Machine-learning estimates, not calculations

Q: What does ML-r²SCAN give for migration of the W interstitial in monoclinic zirconium dioxide (q=+3)?
A: The migration barrier is 2.65 eV.

Task: estimate the surrogate HSE result for a F–Na defect pair (F(O)–Na(i)) in alpha-quartz silica in P3_221.
Answer: E_bind ((F(O)-Na(i))⁻² from F(O)⁻¹ + Na(i)⁻¹, isolated defects minus complex) 0.1 eV

Q: What does ML-predicted r²SCAN give for migration of the As(In)–Vac(In) pair in bixbyite indium(III) oxide (q=-1)?
A: The migration barrier is 2.41 eV.

Task: estimate the ML-predicted r²SCAN result for S migration by the interstitial mechanism in LaAlO3 in R-3c (rhombohedral, charge +2).
Answer: migration barrier 1.69 eV

Task: estimate the estimated r²SCAN result for In migration by the vacancy mechanism in Rh in Fm-3m (fcc, on Rh's site, paired with a vacancy of Rh).
Answer: migration barrier 2.02 eV

Q: What does estimated HSE give for an In–Y defect pair (In(Mg)–Y(Mg)) in periclase (magnesium oxide)?
A: The E_bind (neutral defects, isolated defects minus complex) is 0.47 eV.

Q: What does surrogate r²SCAN give for migration of the vanadium interstitial in zircon-type ZrSiO4 (q=+5)?
A: The migration barrier is 0.91 eV.

Q: What does ML-HSE give for Zn on Ga's site next to interstitial Ni in zinc-blende GaAs in F-43m?
A: The E_bind ((Zn(Ga)-Ni(i))⁰ from Zn(Ga)⁻¹ + Ni(i)⁺¹, isolated defects minus complex) is 0.5 eV.

Task: estimate the ML-predicted HSE result for a Na–vacancy defect pair (Na(Zr)–Vac(Zr)) in HZO in Pc (an ordered alloy).
Answer: E_bind ((Na(Zr)-Vac(Zr))⁻¹ from Na(Zr)⁻¹ + Vac(Zr)⁰, isolated defects minus complex) 1.41 eV

Q: What does ML-estimated HSE give for P on As's site next to interstitial K in cubic BAs in F-43m?
A: The E_bind ((P(As)-K(i))⁺¹ from P(As)⁰ + K(i)⁺¹, isolated defects minus complex) is 0.02 eV.

Task: estimate the surrogate HSE result for a Hf–Cl defect pair (Hf(B)–Cl(i)) in h-boron nitride.
Answer: E_bind ((Hf(B)-Cl(i))⁺² from Hf(B)⁺¹ + Cl(i)⁺¹, isolated defects minus complex) -0.25 eV

Task: estimate the surrogate HSE result for a Sn–Be defect pair (Sn(Ga)–Be(i)) in beta-gallium(III) oxide.
Answer: E_bind (Fermi level in the middle of the gap, isolated defects minus complex) -0.77 eV

Task: estimate the ML-HSE result for Al on Ga's site next to interstitial Li in zinc-blende GaP in F-43m.
Answer: E_bind (neutral defects, isolated defects minus complex) -0.01 eV

Q: What does ML-HSE give for a Se–C defect pair (Se(C)–C(i)) in 4H-silicon carbide (remark: shallow levels aren't counted)?
A: The charge-state transition level (+1/+2) referenced to the VBM is 1.13 eV.

Task: estimate the surrogate HSE result for an As–Si defect pair (As(Hf)–Si(Hf)) in ferroelectric orthorhombic hafnia.
Answer: E_bind ((As(Hf)-Si(Hf))⁻⁵ from As(Hf)⁻³ + Si(Hf)⁻², isolated defects minus complex) 0.07 eV

Task: estimate the ML-estimated HSE result for a Li–Y defect pair (Li(Al)–Y(Al)) in sapphire (aluminum oxide).
Answer: E_bind ((Li(Al)-Y(Al))⁻² from Li(Al)⁻² + Y(Al)⁰, isolated defects minus complex) 0.24 eV